Machine-learning estimates, not calculations

Crystal  Theory  Remark  Work of separation [J/m²]
tetragonal Hf2Si(001)/cubic YSe(100)  ML-r²SCAN+rVV10  -  1.93
P63/mmc Mo2GaC(0001) on F-43m AlP(110)  ML-r²SCAN+rVV10  this method failed a lab check: work of separation  3.27
full-Heusler Co2FeAl(110)/cubic AlP(110)  ML-r²SCAN+rVV10  this method failed a lab check: work of separation  2.38
orthorhombic ZrPtGe(001)/rhombohedral Bi(0001)  ML-r²SCAN+rVV10  -  1.16
bcc Cs(100)/cubic GeTe(100)  ML-r²SCAN+rVV10  this method failed a lab check: work of separation  0.56
Fddd TiSi2(001) on Im-3m Fe(110)  ML-r²SCAN+rVV10  -  4.88
P4mm PbTiO3(100) on Pnma CuSbS2(001)  ML-r²SCAN+rVV10  -  0.56
Pd(111) deposited on zinc blende-type SiC(110)  ML-r²SCAN+rVV10  this method failed its lab check  3.8